Predictions of a model fitted to DFT for real and hypothetical materials (not first-principles results):

Calculations on cubic CdS(100) on PtGeS(010) [Pca2_1] with ML-r²SCAN+rVV10 with HSE06 band edges yield a band offset VBM(CdS) − VBM(PtGeS) of -0.59 eV.
With ML-r²SCAN+rVV10 with HSE06 band edges, we obtain for Cmc21 K2S3(110) on Fd-3m Si(111) a band offset VBM(K2S3) − VBM(Si) of -0.77 eV.
Calculations on Fm-3m SrTe(100) on P42/mnm TiO2(101) with ML-r²SCAN+rVV10 with HSE06 band edges yield a band offset VBM(SrTe) − VBM(TiO2) of 2.38 eV.
With ML-r²SCAN+rVV10 with HSE06 band edges, we obtain for P21/c LaTaO4(100) on Ibam Ba2ZnSb2(010) a band offset VBM(LaTaO4) − VBM(Ba2ZnSb2) of -4.17 eV.
Calculations on orthorhombic NaMgF3(010) on cubic PbTe(110), coincidence cell 2 with ML-r²SCAN+rVV10 with HSE06 band edges yield a band offset VBM(NaMgF3) − VBM(PbTe) of -5.32 eV.
Calculations on monoclinic BaBiO3(001) on cubic LiZnP(110) with ML-r²SCAN+rVV10 with HSE06 band edges yield a band offset VBM(BaBiO3) − VBM(LiZnP) of -0.44 eV.
With ML-r²SCAN+rVV10 with HSE06 band edges, we obtain for orthorhombic SnS(100) on trigonal SiO2(10-11), coincidence cell 2 a band offset VBM(SnS) − VBM(SiO2) of 3.91 eV.
With ML-r²SCAN+rVV10 with HSE06 band edges, we obtain for cubic Li2S(110) on cubic Gd2O3(110) (remark: 4f levels left out) a band offset VBM(Li2S) − VBM(Gd2O3) of 1.37 eV.
With ML-r²SCAN+rVV10 with HSE06 band edges, we obtain for rhombohedral RbDyO2(10-14) on rhombohedral Ag3AsSe3(11-20) (remark: 4f levels left out) a band offset VBM(RbDyO2) − VBM(Ag3AsSe3) of -1.52 eV.
Calculations on P-4m2 Si3Ge(112) [diamond structure (110)] on I-42d AgGaS2(101) with ML-r²SCAN+rVV10 with HSE06 band edges yield a band offset VBM(Si3Ge) − VBM(AgGaS2) of 1.20 eV.
Calculations on cubic BaTe(100) on hexagonal GaN(10-10) with ML-r²SCAN+rVV10 with HSE06 band edges yield a band offset VBM(BaTe) − VBM(GaN) of 0.97 eV.
Calculations on orthorhombic Bi2MoO6(120) on orthorhombic CaNb2O6(100) with ML-r²SCAN+rVV10 with HSE06 band edges yield a band offset VBM(Bi2MoO6) − VBM(CaNb2O6) of 0.46 eV.
With ML-r²SCAN+rVV10 with HSE06 band edges, we obtain for rhombohedral RbErS2(10-14) on monoclinic TiS3(001) (remark: 4f levels left out) a band offset VBM(RbErS2) − VBM(TiS3) of 0.43 eV.
Calculations on cubic Rb2Se(110) on tetragonal CuInSe2(101) with ML-r²SCAN+rVV10 with HSE06 band edges yield a band offset VBM(Rb2Se) − VBM(CuInSe2) of -0.67 eV.
With ML-r²SCAN+rVV10 with HSE06 band edges, we obtain for monoclinic CaGa4O7(20-1) on tetragonal InGaP2(001) [zincblende (100)], coincidence cell 2 a band offset VBM(CaGa4O7) − VBM(InGaP2) of -2.50 eV.
With ML-r²SCAN+rVV10 with HSE06 band edges, we obtain for tetragonal BaWO4(001) on hexagonal MoS2(0001) a band offset VBM(BaWO4) − VBM(MoS2) of -2.34 eV.
With ML-r²SCAN+rVV10 with HSE06 band edges, we obtain for cubic CaO(100) on cubic Si(100), coincidence cell 3 a band offset VBM(CaO) − VBM(Si) of -3.13 eV.
With ML-r²SCAN+rVV10 with HSE06 band edges, we obtain for cubic Li3NbO4(110) on cubic GaP(110) a band offset VBM(Li3NbO4) − VBM(GaP) of -2.94 eV.
With ML-r²SCAN+rVV10 with HSE06 band edges, we obtain for cubic CdS(111)A on hexagonal LaBr3(10-10) a band offset VBM(CdS) − VBM(LaBr3) of 1.12 eV.
Calculations on orthorhombic La3TaO7(100) on trigonal HfS2(0001) with ML-r²SCAN+rVV10 with HSE06 band edges yield a band offset VBM(La3TaO7) − VBM(HfS2) of 0.97 eV.
Calculations on I4/mmm Ba2SnO4(001) on R-3m KErS2(10-14) with ML-r²SCAN+rVV10 with HSE06 band edges (remark: 4f levels left out) yield a band offset VBM(Ba2SnO4) − VBM(KErS2) of -1.57 eV.
Calculations on orthorhombic CaSnO3(001) on cubic NaF(100) with ML-r²SCAN+rVV10 with HSE06 band edges yield a band offset VBM(CaSnO3) − VBM(NaF) of 2.63 eV.
Calculations on trigonal SiO2(10-10) on trigonal BaZnO2(0001) with ML-r²SCAN+rVV10 with HSE06 band edges yield a band offset VBM(SiO2) − VBM(BaZnO2) of -2.15 eV.
Calculations on cubic KCl(100) on orthorhombic YScO3(001), coincidence cell 3 with ML-r²SCAN+rVV10 with HSE06 band edges yield a band offset VBM(KCl) − VBM(YScO3) of -2.02 eV.
Calculations on Immm K2PtS2(011) on I-42d CuInSe2(110), fit 2 with ML-r²SCAN+rVV10 with HSE06 band edges yield a band offset VBM(K2PtS2) − VBM(CuInSe2) of 0.07 eV.
Calculations on orthorhombic SrCaSi(001) on tetragonal SrO2(001) with ML-r²SCAN+rVV10 with HSE06 band edges yield a band offset VBM(SrCaSi) − VBM(SrO2) of 3.06 eV.
With ML-r²SCAN+rVV10 with HSE06 band edges, we obtain for Pnnm Bi2O2S(021) on C2/c ZnSiO3(110) a band offset VBM(Bi2O2S) − VBM(ZnSiO3) of 2.30 eV.
With ML-r²SCAN+rVV10 with HSE06 band edges, we obtain for Cmcm CsCuO(110) on P-3m1 CaZn2P2(0001) a band offset VBM(CsCuO) − VBM(CaZn2P2) of 0.47 eV.
With ML-r²SCAN+rVV10 with HSE06 band edges, we obtain for cubic ZnSe(100) on cubic ScAuSn(100) a band offset VBM(ZnSe) − VBM(ScAuSn) of -1.67 eV.
With ML-r²SCAN+rVV10 with HSE06 band edges, we obtain for Fm-3m BaSe(100) on P-3m1 Tm2O2S(0001) (remark: 4f levels left out) a band offset VBM(BaSe) − VBM(Tm2O2S) of 0.75 eV.
Calculations on hexagonal AlN(11-20) on orthorhombic GdAlO3(100) with ML-r²SCAN+rVV10 with HSE06 band edges (remark: 4f levels left out) yield a band offset VBM(AlN) − VBM(GdAlO3) of 1.73 eV.
With ML-r²SCAN+rVV10 with HSE06 band edges, we obtain for cubic KTaO3(100) on trigonal CaMg2N2(0001) a band offset VBM(KTaO3) − VBM(CaMg2N2) of -3.12 eV.